Machine-learning estimates for real and hypothetical materials (not first-principles results).

Calculations on aluminum antimonide/In₀.₀₆₂₅Al₀.₉₃₇₅As₀.₅₆₂₅Sb₀.₄₃₇₅, (001) orientation, at the in-plane lattice constant of AlSb with ML-HSE06 with spin–orbit coupling (remark: this method failed a lab check) yield a barrier height for electrons going from the first layer to the second layer of -0.42 eV.

Calculations on gallium phosphide/In₀.₃₁₂₅Al₀.₆₈₇₅As₀.₀₆₂₅P₀.₉₃₇₅, (001) orientation, at the in-plane lattice constant of GaP with ML-HSE06 with spin–orbit coupling (remark: this method failed a lab check) yield a barrier height for electrons going from the first layer to the second layer of -0.48 eV.

With ML-HSE06 with spin–orbit coupling, we obtain for GaAs0.875Sb0.125/Hg0.1875Zn0.8125S0.75Te0.25 on Ge(110) (remark: this method failed a lab check) a barrier height for electrons going from the first layer to the second layer of -0.22 eV.

Calculations on CdₓMg₁₋ₓSe (x = 0.3125)/Zn₀.₅Mg₀.₅Se₀.₅Te₀.₅, (001) orientation, at the in-plane lattice constant of GaAs with ML-HSE06 with spin–orbit coupling (remark: this method failed a lab check) yield a barrier height for electrons going from the first layer to the second layer of 0.45 eV.